Estimates, from a fitted model

For each compound: ML-estimated enthalpy of formation ΔH_f [eV atom⁻¹]; ML-estimated Debye temperature [kelvin]
K<sub>3</sub>FeF<sub>6</sub>: -2.91 327
Ba<sub>2</sub>P<sub>2</sub>O<sub>5</sub>: -2.83 305
Co<sub>2</sub>HgSn (No. 225): 0.04 265
Te<sub>2</sub>GeH<sub>4</sub>O<sub>10</sub>: -1.24 411
AgClF<sub>4</sub>: -0.92 161
NiAg: 0.15 291
GeTi: -0.68 473
NbPd<sub>2</sub>: -0.37 352